These calculated values have been blurred a little, so none is exact

| crystal | symmetry | system | method | remark | result |
|---|---|---|---|---|---|
| HZO | Pc, No. 7 | Al incorporated on the Hf sublattice adjacent to Y incorporated on the Hf sublattice, ordered alloy structure | approximate HSE06 | - | association energy for Fermi energy at mid-gap (energy cost of separating the pair) 0.18 eV |
| tetragonal SrTiO3 | I4/mcm | Mg on Ti's site next to Na on Sr's site | approximate HSE06 | sensitive to the host's soft mode; the perfect host can distort, which the reference lacks; the host may rearrange around Mg_Ti–Na_Sr(-1); the host may rearrange around Mg_Ti(0) | association energy for (Mg_Ti–Na_Sr)′ formed from Mg_Ti× + Na_Sr′ (energy cost of separating the pair) 0.42 eV |